Learned estimates of DFT results (not calculations).

ML-r2SCAN run on YScGa2O6 (space group Cc) finished: electronic permittivity by r2SCAN = 3.94
ML-r2SCAN+U and HSE06 run on Mg3Fe5OF20 (space group R-3c) finished: electronic permittivity = 2.37
ML-HSE06 run on TlAg2CoF8 (space group P2/m) finished: electronic permittivity = 3.09
ML-HSE06 run on NaHgReO4 (space group Cmcm) finished: electronic permittivity = 3.26
ML-HSE06 run on ordered Mg0.75Hg0.25Te (space group Pmn2_1) finished: electronic permittivity = 5.90
ML-HSE06 run on HfGeS3 (space group Cc) finished: electronic permittivity = 7.44
ML-HSE06 run on Fr4CsCe2Cl15 (space group Amm2) finished: electronic permittivity = 2.99
ML-HSE06 run on RbPuGeTe3 (space group P2_1/m) finished: electronic permittivity = 7.55
ML-r2SCAN run on ScAsO3 (space group Cm) finished: electronic permittivity = 3.94
ML-r2SCAN and r2SCAN+rVV10 run on Ac4N2Te2Se (space group C2/m) finished: electronic permittivity = 7.22
ML-r2SCAN run on Ra3Mg2O5 (space group Immm) finished: electronic permittivity = 4.01
ML-r2SCAN+U and HSE06 run on TiTe2O6 (space group P42/mnm) finished: electronic permittivity = 5.68
ML-r2SCAN run on BiMnO(PO4) (space group P21/c) finished: electronic permittivity by r2SCAN = 3.83
ML-HSE06 run on Ba2Cd2O5 (space group Pbam) finished: electronic permittivity = 4.58
ML-HSE06, on the structure from r2SCAN+U run on CePdF6 (space group P-31c) finished: electronic permittivity = 2.82
ML-r2SCAN+U and HSE06 run on Sr2Sn2OSe2F2 (space group I4/mmm) finished: electronic permittivity = 7.37
ML-r2SCAN and r2SCAN+rVV10 run on MnLaAgSe3 (space group Cmcm) finished: electronic permittivity = 7.98
ML-HSE06 run on KFeSiO4 (space group P6_3) finished: electronic permittivity = 2.71
ML-HSE06 run on Cs6PbO5 (space group I4mm) finished: electronic permittivity = 3.27
ML-r2SCANh run on LiNbWO6 (space group R3) finished: electronic permittivity = 4.75
ML-HSE06 run on ZrLaMnSnO6 (space group P1) finished: electronic permittivity = 4.62
ML-r2SCAN run on Ca2SrO3 (space group Ccc2) finished: electronic permittivity = 3.37
ML-PBEsol+U run on BaRhRuO6 (space group P312) finished: electronic permittivity = 13.4
ML-r2SCAN run on LiZn2InCu2Sn6Se12 (space group Cc) finished: electronic permittivity by r2SCAN = 11.1
ML-r2SCAN run on FrLiSe2O7 (space group P1) finished: electronic permittivity by r2SCAN = 2.51
ML-r2SCAN run on DyVO3 (space group R3m) finished: electronic permittivity = 5.60
ML-r2SCAN run on Fe2IF5 (space group P4/mbm) finished: electronic permittivity by r2SCAN = 3.81
ML-r2SCAN+U and HSE06 run on Pb5Ta4O15 (space group P-3m1) finished: electronic permittivity = 5.56
ML-r2SCAN run on SrSnGeO5 (space group C2/c) finished: electronic permittivity = 3.45
ML-HSE06 run on Cd2Mg2(CN2)N2 (space group P6_3/mmc) finished: electronic permittivity = 4.52
ML-HSE06 run on CsClF6 (space group P-1) finished: electronic permittivity = 2.39
ML-r2SCAN run on Zn5Al2Si2N8 (space group Pbcn) finished: electronic permittivity = 5.09